At the ML-r²SCAN with HSE06 band edges level, substitutional Nb on the Hf site (Nb_Hf) in CaBi2HfO6 in R3, No. 146 (remark: further charges may be stable) shows a transition level ε(1+/0) measured from the VBM of 3.13 eV. According to ML-r²SCAN with HSE06 band edges, a P vacancy (V_P) in Be2SnTeP4 in I-4, No. 82 (remark: further charges may be stable) has a transition level ε(1+/0) measured from the VBM of 0.34 eV. According to ML-hybrid DFT (HSE06), a Cd interstitial (Cd_i) in CdTiN2 in R-3m, No. 166 (remark: further charges may be stable) has a transition level ε(1+/0) measured from the VBM of 1.43 eV. According to ML-DD-RSH-CAM, interstitial H (H_i) in Ca3SnO in Pm-3m, No. 221 (remark: further charges may be stable) has a transition level ε(1+/0) measured from the VBM of 0.18 eV. At the ML-hybrid DFT (HSE06) level, vanadium on the Al site in Al4V2O11 in R32, No. 155 (remark: further charges may be stable) shows a transition level ε(1+/0) measured from the VBM of 2.38 eV. At the ML-hybrid DFT (HSE06) level, substitutional Nb on the Ti site (Nb_Ti) in ordered PbZr0.2Ti0.8S3 in Cmm2, No. 35 (remark: further charges may be stable) shows a transition level ε(1+/0) measured from the VBM of 1.14 eV. At the ML-r²SCAN+rVV10 with HSE06 band edges level, substitutional Sb on the Ge site (Sb_Ge) in ordered GeSe0.75S0.25 in P-1, No. 2 (remark: further charges may be stable) shows a transition level ε(1+/0) measured from the VBM of 1.20 eV. At the ML-r²SCAN with HSE06 band edges level, substitutional Cr on the Ga site (Cr_Ga) in GaAs in F-43m, No. 216 (remark: further charges may be stable) shows a transition level ε(1+/0) measured from the VBM of 0.26 eV. At the ML-hybrid DFT (HSE06) level, substitutional Cl on the O site (Cl_O) in Sc2WO6 in I222, No. 23 (remark: further charges may be stable) shows a transition level ε(1+/0) measured from the VBM of 3.70 eV. At the ML-DD-RSH-CAM level, substitutional P on the Ge site (P_Ge) in Hf3Mn2Sn2Ge3Se8O12 in P6_3/m, No. 176 (remark: further charges may be stable) shows a transition level ε(1+/0) measured from the VBM of 1.65 eV. According to ML-DD-RSH-CAM, a N vacancy (V_N) in C7H15B10N in P-1, No. 2 (remark: further charges may be stable) has a transition level ε(1+/0) measured from the VBM of 2.01 eV. At the ML-r²SCAN+rVV10 with HSE06 band edges level, S on the Al site (S_Al) in Mg2AlCr3S8 in R-3m, No. 166 (remark: further charges may be stable) shows a transition level ε(1+/0) measured from the VBM of 1.17 eV. According to ML-r²SCAN with HSE06 band edges, N on O's site in CdV2O6 in C2/m (remark: further charges may be stable) has a transition level ε(1+/0) measured from the VBM of 1.21 eV. According to ML-DD-RSH-CAM, interstitial Li (Li_i) in ordered InAs0.75P0.25 in Pmm2, No. 25 (remark: further charges may be stable) has a transition level ε(1+/0) measured from the VBM of 0.72 eV. At the ML-hybrid DFT (HSE06) level, substitutional Zr on the La site (Zr_La) in LaPS4 in I4_1/acd, No. 142 (remark: further charges may be stable) shows a transition level ε(1+/0) measured from the VBM of 2.45 eV. At the ML-DD-RSH-CAM level, F on O's site in Ba2GaNbO6 in Fm-3m (remark: further charges may be stable) shows a transition level ε(1+/0) measured from the VBM of 4.55 eV. At the ML-r²SCAN with HSE06 band edges level, substitutional Mg on the Li site (Mg_Li) in LiBa2ReN4 in P2_1/m, No. 11 (remark: further charges may be stable) shows a transition level ε(1+/0) measured from the VBM of 2.77 eV. At the ML-hybrid DFT (HSE06) level, substitutional Nb on the N site (Nb_N) in Hf2ON2 in P1, No. 1 (remark: further charges may be stable) shows a transition level ε(1+/0) measured from the VBM of 2.58 eV. At the ML-hybrid DFT (HSE06) level, substitutional Mn on the Hg site (Mn_Hg) in ordered HgGeAs0.5P1.5 in C2, No. 5 (remark: further charges may be stable) shows a transition level ε(1+/0) measured from the VBM of 0.01 eV. According to ML-hybrid DFT (HSE06), substitutional Gd on the Ga site (Gd_Ga) in TlGaGeF6 in C2, No. 5 (remark: further charges may be stable; 4f levels left out) has a transition level ε(1+/0) measured from the VBM of 1.10 eV. At the ML-DD-RSH-CAM level, Al on F's site in TlAlF6 in R-3 (remark: further charges may be stable) shows a transition level ε(1+/0) measured from the VBM of 6.14 eV. According to ML-hybrid DFT (HSE06), substitutional W on the Sb site (W_Sb) in ordered Cs3In4Sb3.5As1.5 in P6_3mc, No. 186 (remark: further charges may be stable) has a transition level ε(1+/0) measured from the VBM of 0.25 eV. At the ML-r²SCAN with HSE06 band edges level, a Re interstitial (Re_i) in BaReN3 in C2/c, No. 15 (remark: further charges may be stable) shows a transition level ε(1+/0) measured from the VBM of 1.96 eV. According to ML-r²SCAN with HSE06 band edges, substitutional Tb on the Sr site (Tb_Sr) in Sr2InNbO6 in P2_1/c, No. 14 (remark: further charges may be stable; 4f levels left out) has a transition level ε(1+/0) measured from the VBM of 4.40 eV.